Estimates from a network trained on simulations for real and hypothetical materials

crystal	theory	remark	result
YScO$_3$/PbSnO$_3$ heterojunction, strained to SrTiO$_3$ (001)	an ML model of a dielectric-dependent hybrid + SOC	this method failed a lab check	hole barrier from the first layer into the second -0.57 eV
1L-MoSe$_2$ contacted by CuZn (110)	ML-r²SCAN+rVV10	-	unrelaxed work of separation 0.67 J/m²